crystal & functional & remark & work of separation [J/m²] \\
\hline
PbO(100) [Pbcm]/BAs(110) [F$\bar{4}$3m] interface & ML-r2SCAN+rVV10 & this method failed a lab check & 0.27 \\
Sr$_{2}$SnS$_{4}$(100) [Ama2]/PbS(100) [Fm$\bar{3}$m] interface, fit 2 & ML-r2SCAN+rVV10 & this method failed a lab check & 0.48 \\